Neural-network predictions for real and hypothetical materials (not first-principles results)

formula & space group & system & theory & remark & result \\
\hline
β-Ga$_{2}$O$_{3}$(100)–HfRu interface & - & - & ML-r2SCAN meta-GGA & - & interface energy -1.8 J/m² \\
a-SiO$_{2}$/(B,Be)O$_{x}$/a-HfO$_{2}$ (B:Be = 50:50 in the interlayer) & - & - & ML-r2SCAN meta-GGA & a learned potential made the glass; this method failed a lab check; the HfO2 is largely crystalline & threshold shift 0.00 V \\
HfGe$_{3}$O$_{8}$ & #13 & - & ML-r2SCAN meta-GGA & without LO-TO splitting & highest zone-center phonon frequency 844 cm⁻¹ \\
Lu5La3O12 & I212121 & at 300 K & ML-r2SCAN meta-GGA & - & isotopically pure lattice thermal conductivity 7 W/(m K) \\
junction between In$_{0.4375}$Ga$_{0.5625}$As$_{0.25}$P$_{0.75}$ and In$_{0.5625}$Al$_{0.4375}$As$_{0.375}$Sb$_{0.625}$, pseudomorphic on InAs(001) & - & - & ML-HSE06 + SOC & this method failed a lab check & electron barrier from the first layer into the second 0.5 eV \\
sodium vanadium oxide NaV$_{4}$O$_{8}$ & #160 & (0001) facet & ML-r2SCAN meta-GGA & - & adsorption energy of C by r2SCAN 4.1 eV \\
CsKMg2Sb3RhO12 & P-1 & - & ML-r2SCAN meta-GGA & - & static dielectric constant 8 \\
cesium palladium antimonide CsPd$_{4}$Sb$_{12}$ & #204 & (100) facet & ML-r2SCAN meta-GGA & - & surface energy 0.4 J/m² \\
intermetallic Au$_{2}$RuZn$_{3}$(10$\bar{1}$0) slab & #194 & - & ML-r2SCAN meta-GGA & - & work function 4.6 eV \\
intermetallic Ca$_{2}$GaSn(100) slab & #11 & - & ML-r2SCAN meta-GGA & - & work function 2.8 eV \\
Sr$_{2}$Gd$_{4}$MgBeO$_{10}$ & #33 & - & ML-r2SCAN meta-GGA & - & shear modulus 71 GPa \\
SrY2Se4 & C2/m & - & ML-rev-vdW-DF2 & - & estimated band gap 1.5 eV \\